Machine-learning estimates, not calculations

Within ML-HSE06, the C_Hf substitutional defect as a nearest neighbour of substitutional W on the Hf site in m-HfO2 is found to have a pair binding energy at total charge -2 of 0.64 eV.